YZn on SiGe(001) was studied in ML-r2SCAN, where its interface energy equals -0.72 J/m².

Within ML-r2SCAN, RhSb on Ge(111) is found to have an interface energy of 0.40 J/m².

ScNi on SiGe(001) was studied in ML-r2SCAN, where its interface energy equals -0.54 J/m².

MnSi on ZnS(001) was studied in ML-r2SCAN, where its interface energy equals 2.17 J/m².

BP(110) with an YGa overlayer was studied in ML-r2SCAN, where its interface energy equals 0.27 J/m².

Within ML-r2SCAN, ZrCr2 on CdS(10-10) is found to have an interface energy of -0.38 J/m².

Within ML-r2SCAN, β-Ga<sub>2</sub>O<sub>3</sub>(001) with a LaSn<sub>3</sub> overlayer is found to have an interface energy of -0.91 J/m².

Cd<sub>2</sub>SeTe(001) with an α-FeSi<sub>2</sub> overlayer was studied in ML-r2SCAN, where its interface energy equals 1.77 J/m².

Within ML-r2SCAN, N-terminated diamond(110) with a NbCr<sub>2</sub> overlayer is found to have an interface energy of 4.38 J/m².

Ge(001) with a ScB<sub>12</sub> overlayer was studied in ML-r2SCAN, where its interface energy equals 1.52 J/m².

Si(001) with an YPt<sub>2</sub> overlayer, with H segregated at the interface was studied in ML-r2SCAN, where its interface energy equals 0.06 J/m².

Within ML-r2SCAN, Si(001) with a ZrGa<sub>2</sub> overlayer, with W segregated at the interface is found to have an interface energy of 1.00 J/m².

Ti3Ga on Si(110) was studied in ML-r2SCAN, where its interface energy equals -0.01 J/m².

Within ML-r2SCAN, AlGaN<sub>2</sub>(000-1) with an Yb<sub>3</sub>Si<sub>5</sub> overlayer is found to have an interface energy of 1.02 J/m².

Within ML-r2SCAN, GaP(001) with a W overlayer is found to have an interface energy of 1.75 J/m².

ZnS(001) with a NiAs overlayer was studied in ML-r2SCAN, where its interface energy equals 1.10 J/m².

Within ML-r2SCAN, In<sub>2</sub>AsP(110) with a Pt<sub>5</sub>Ga<sub>3</sub> overlayer is found to have an interface energy of 0.48 J/m².

Si(110) with a Mo<sub>2</sub>N overlayer was studied in ML-r2SCAN, where its interface energy equals 0.96 J/m².

GaSb(110) with a V<sub>2</sub>Ga<sub>5</sub> overlayer was studied in ML-r2SCAN, where its interface energy equals 1.08 J/m².

AlGaN<sub>2</sub>(0001) with a Ta<sub>2</sub>Co overlayer was studied in ML-r2SCAN, where its interface energy equals 1.03 J/m².

GaN(0001) with a VPt<sub>3</sub> overlayer was studied in ML-r2SCAN, where its interface energy equals 1.31 J/m².

Within ML-r2SCAN, Ge(111) with a CrSi overlayer is found to have an interface energy of 1.55 J/m².

Within ML-r2SCAN, AlP(001) with an Er<sub>3</sub>Si<sub>5</sub> overlayer is found to have an interface energy of 0.22 J/m².

Within ML-r2SCAN, InAlAs<sub>2</sub>(110) with an YIr overlayer is found to have an interface energy of -0.21 J/m².